Learned estimates of DFT results for known or invented materials (not first-principles results)

Ir4RhLa2Ge3 (P-4m2, No. 115)
functional: ML-r2SCAN
P-wave velocity VP: 4.48 km/s

Ba3Sr2Ge5H10Cl20 (P21)
functional: ML-r²SCAN shifted to the HSE06 gap
birefringence at 589 nm: 0.0237